{"compound": "P63/mmc Ti2GaC(10-10) on P42/mmc PtS(112)", "method": "ML-r2SCAN+rVV10 with HSE06 band edges", "remark": "this method failed a lab check", "electron barrier [eV]": 0.71}
{"compound": "InGaZnO4(11-20) with an Al(100) overlayer", "method": "ML-r2SCAN+rVV10 with HSE06 band edges", "remark": "this method failed a lab check", "electron barrier [eV]": -0.23}
{"compound": "ZnAl2Se4(100) with a TaRu(111) overlayer", "method": "ML-r2SCAN+rVV10 with HSE06 band edges", "remark": "this method failed a lab check", "electron barrier [eV]": 1.60}
{"compound": "PbS(100) with a ZrMo2(110) overlayer", "method": "ML-r2SCAN+rVV10 with HSE06 band edges", "remark": "this method failed a lab check", "electron barrier [eV]": 0.09}
{"compound": "Fm-3m Ag(100) on Pnma GeS(100), fit 2", "method": "ML-r2SCAN+rVV10 with HSE06 band edges", "remark": "this method failed a lab check", "electron barrier [eV]": 0.65}
{"compound": "tetragonal GeO2(100) with a ScAl3(110) overlayer", "method": "ML-r2SCAN+rVV10 with HSE06 band edges", "remark": "this method failed a lab check", "electron barrier [eV]": -0.12}
{"compound": "LuGaO3(011) (Pnma) with a hexagonal Co(0001) overlayer", "method": "ML-r2SCAN+rVV10 with HSE06 band edges", "remark": "this method failed a lab check", "electron barrier [eV]": 2.37}
{"compound": "Ca4Bi2O(001) with a Hf(0001) overlayer", "method": "ML-r2SCAN+rVV10 with HSE06 band edges", "remark": "this method failed a lab check", "electron barrier [eV]": 0.12}
{"compound": "PtO2(010) with a Ni3C(01-12) overlayer", "method": "ML-r2SCAN+rVV10 with HSE06 band edges", "remark": "this method failed a lab check", "electron barrier [eV]": 0.98}
{"compound": "P63/mmc V2AlC(0001) on P-4m2 InGaSb2(001) [zincblende (100)]", "method": "ML-r2SCAN+rVV10 with HSE06 band edges", "remark": "this method failed a lab check", "electron barrier [eV]": 0.09}
{"compound": "SrY2O4(100) with a LuMg(100) overlayer, lattice match 3", "method": "ML-r2SCAN+rVV10 with HSE06 band edges", "remark": "this method failed a lab check", "electron barrier [eV]": 0.84}
{"compound": "c-BN(110) with a V(110) overlayer", "method": "ML-r2SCAN+rVV10 with HSE06 band edges", "remark": "this method failed a lab check", "electron barrier [eV]": 3.00}